formula  symmetry  functional  mh [m_0]
YAg3Se3  C2  ML-r²SCAN  0.64
Ca2LaMoO6  C2/m  ML-r²SCAN+U  7.4
Li3AlTe3  P21/c  ML-r²SCAN+rVV10  1.15
Ba2LuVO6  P2_1/c  ML-r²SCAN  3.18